Crystal, Space group, System, Functional, Remark, Result
VRh3 contact on AlN(10-10), -, -, ML-r2SCAN with HSE06 band edges, this method failed a lab check, electron barrier 2.97 eV
Sr3GeSe4, I-43m, As on Se's site, "an ML model of the study of a defect (r2SCAN+rVV10, against HSE06's band edges, with one trapped carrier's self-interaction removed)", further charges may be stable, "defect's formation energy in mid-gap, under the growth that favours it 0.80 eV"
β-Al0.25In0.25Ga1.5O3/β-AlGaO3 heterojunction on β-Al0.5In0.5GaO3(010), -, -, an ML model of a dielectric-dependent hybrid+SOC, this method failed a lab check, hole barrier from the first layer into the second 0.01 eV
NiTcBr6, P21, -, ML-HSE06, -, predicted band gap 2.43 eV
Cd-doped Al at 400 K, -, -, ML-r²SCAN, -, free energy of segregation to grain boundaries -0.40 eV
PbGeO3/Ba0.5Sr0.5TiO3 on La0.5Y0.5ScO3(001), -, -, an ML model of a dielectric-dependent hybrid+SOC, this method failed a lab check, electron barrier from the first layer into the second 1.73 eV
amorphous Ga40La9Se51, -, -, ML-r2SCAN with HSE06's shift, a learned potential made the glass; this method failed a lab check, predicted Tauc gap 1.88 eV
"YHfSiOxNy glass (Y:Hf:Si = 60:32:8, O:N = 81:19)", -, -, ML-r2SCAN+rVV10, a learned potential made the glass, density 6.43 g/cm³
GaAs0.4375P0.5Sb0.0625/Ga0.25Al0.75As heterojunction on GaAs(001), -, -, ML-HSE06+SOC, this method failed a lab check, hole barrier from the first layer into the second 0.37 eV
In14O40PbSn7Y2, Cm, -, ML-r²SCAN, -, electronic permittivity 4.29
IrNiPtZr2, P4/mmm, -, ML-r²SCAN, -, plasma frequency 4.69 eV
H5NO6PV, Pca2_1, "neutral vacant oxygen site (Va_{O}), under oxygen-rich conditions", ML-r²SCAN, -, defect formation energy 2.59 eV
Mg6O8Ti, Fm-3m, oxygen-site fluorine (F_{O}), ML-r2SCAN with HSE06 band edges, further charges may be stable, transition level above valence band (+1/0) 4.54 eV
AcAtH2, P-3m1, (01-12) surface plane, ML-r2SCAN+rVV10, -, ionization potential 5.20 eV
Ba4HgI11InK2Se, P-1, -, ML-r2SCAN+rVV10, -, hole mass 2.85 m_e
MnP4, P-1, hydrogen interstitial defect (H_{i}), ML-r2SCAN with HSE06 band edges, further charges may be stable, transition level above valence band (+1/0) 0.93 eV